Estimates, from a fitted model

compound | ML-estimated bulk modulus B [gigapascals]
AsN | 49.9
CaMgAsF | 59
Ga₂AlTe₂.₇Se₀.₃ | 29.6
Mg0.962Fe0.0147Al0.0833Si0.94O2.989 | 153
BPI₂ | 14.2
CBa₄(BN₂)₃ | 62
Eu3WO7 (P212121) | 126
Mg₂BIrPd₅ | 163
SnNiO₃ (No. 148) | 184
SrTi3ZnCuO9 | 171
Fe₄Hf₃O₁₂ | 186
AgLuF4 | 88
Re3P7 | 212
CaHf₂O₅ | 158
TlSi2Br2O | 19.2
Al₀.₆Ga₀.₄Te (No. 12) | 26.1